Machine-learning estimates, not calculations

According to ML-predicted HSE06, the Li_i-C_O complex in sapphire (Al2O3) (remark: shallow levels aren't counted) has a (+/0) defect level above the top of the valence band of 3.1 eV.